{"formula": "crystalline Sc₃Hf on top of a-ZrO₂, with 2 O/nm² at the interface", "xc": "ML-DFT-r2SCAN", "remark": "a learned potential made the glass; this method failed a lab check", "WF_eff [eV]": 3.43}
{"formula": "crystalline W₃Rh on top of a-ZrO₂", "xc": "ML-DFT-r2SCAN", "remark": "a learned potential made the glass; this method failed a lab check", "WF_eff [eV]": 4.10}